Estimates for ideal, clean interfaces

* film of Cr₃C(011) on ZrW₂(110): ML-predicted r2SCAN+rVV10 work of separation per unit area 6.58 J m⁻²